ML-DFT (r2SCAN) gives La5Sc in R32, rhombohedral an ε2^inter(1.5 eV) of 35.6.
ML-DFT (r2SCAN) gives Zr4Ta3Pd in Pm, monoclinic an ε1 at 633 nm of -7.0.
ML-hybrid DFT (HSE06) predicts that Pt8W3Se8S6 in P-1, triclinic has a below-bandgap Fresnel reflectance of 0.261.
ML-DFT (r2SCAN) predicts that CsNaThF6 in P-3, trigonal has an atomic volume of 17.6 Å³ per atom.
ML-hybrid DFT (HSE06) predicts that antisite germanium on the gallium sublattice (GeGa) in Ga2GeSe in I-42d, tetragonal (remark: further charges may be stable) has an acceptor level (0/1−) below Ec of 0.01 eV.
ML-DFT (r2SCAN) predicts that Be5GeN4 in Pmmn, orthorhombic (T = 300 K) has a heat capacity at constant volume (Cv) of 2.94 MJ/(m³ K).
ML-DFT (r2SCAN) gives NaCaNpO4 in Pnma a total intensity of the IR-active modes of 5008 km/mol.
ML-DFT (PBEsol) gives Ba2GeO3 in Pnma, orthorhombic a predicted Eg^dir of 2.33 eV.
ML-DFT (r2SCAN) gives Na4MgF6 in R-3c, rhombohedral a mass-specific isochoric heat capacity at 298 K of 1.03 J/(g K).
ML-DFT (r2SCAN) predicts that Nb7Cu4NiSn2 in Amm2, orthorhombic has an ε2^inter(1.25 eV) of 39.0.
ML-DFT (r2SCAN) gives Ag2YInS4 in I-4, tetragonal a maximum shear piezoelectric coefficient d of 22.8 pC/N.
ML-DFT (r2SCAN) predicts that C4H6S4 in P21/c has a non-SOC r2SCAN band gap of 2.14 eV.